ML estimates for real and hypothetical materials

When the IrO₂ (101)–Ca (111) interface is calculated with ML-r²SCAN+rVV10 (remark: this method failed a lab check), the ideal work of separation (W_sep) is 4.12 J m-2.

We ran ML-r²SCAN+rVV10 on the NaCl (001)–Cd (0001) interface (remark: this method failed a lab check) and found that its ideal work of separation (W_sep) is 0.28 J m-2.

When the ZnWO₄ (010)–Ag (001) interface is calculated with ML-r²SCAN+rVV10 (remark: this method failed a lab check), the ideal work of separation (W_sep) is 0.68 J m-2.

We ran ML-r²SCAN+rVV10 on the B-ended ZrB₂ (0001)–Li (110) interface (remark: this method failed a lab check) and found that its ideal work of separation (W_sep) is 4.01 J m-2.

We ran ML-r²SCAN+rVV10 on the LaOCl (001)–Na (110) interface (remark: this method failed a lab check) and found that its ideal work of separation (W_sep) is 0.24 J m-2.

When the LiCl (110)–Ni (111) interface is calculated with ML-r²SCAN+rVV10 (remark: this method failed a lab check), the ideal work of separation (W_sep) is 0.68 J m-2.

We ran ML-r²SCAN+rVV10 on CoAl(110) on Y2Si2O7(110) (thortveitite structure) (remark: this method failed a lab check) and found that its ideal work of separation (W_sep) is 1.04 J m-2.

When the B-ended Mo₂B (001)–AgMg (110) interface is calculated with ML-r²SCAN+rVV10 (remark: this method failed a lab check), the ideal work of separation (W_sep) is 2.54 J m-2.

When Pb(111) on LaScO3(100) (orthorhombic perovskite structure) is calculated with ML-r²SCAN+rVV10 (remark: this method failed a lab check), the ideal work of separation (W_sep) is 0.59 J m-2.

When Ag(111) on Ta-ended Ta2B(001) (CuAl2 structure) is calculated with ML-r²SCAN+rVV10 (remark: this method failed a lab check), the ideal work of separation (W_sep) is 3.18 J m-2.

We ran ML-r²SCAN+rVV10 on the MoSi₂ (101)–Rh (111) interface (remark: this method failed a lab check) and found that its ideal work of separation (W_sep) is 4.81 J m-2.

When the MoO₂ (1̄01)–Sc (0001) interface is calculated with ML-r²SCAN+rVV10 (remark: this method failed a lab check), the ideal work of separation (W_sep) is 4.30 J m-2.

When Nb(110) on TeO2(101) (paratellurite structure) is calculated with ML-r²SCAN+rVV10 (remark: this method failed a lab check), the ideal work of separation (W_sep) is 4.56 J m-2.

When the LiAlO₂ (100)–CuAu (101) interface is calculated with ML-r²SCAN+rVV10 (remark: this method failed a lab check), the ideal work of separation (W_sep) is 0.55 J m-2.

We ran ML-r²SCAN+rVV10 on the LaAlO₃ (101̄4)–TiN (001) interface (remark: this method failed a lab check) and found that its ideal work of separation (W_sep) is 1.11 J m-2.

We ran ML-r²SCAN+rVV10 on the Sc-ended ScB₂ (112̄1)–Mg (0001) interface (remark: this method failed a lab check) and found that its ideal work of separation (W_sep) is 1.48 J m-2.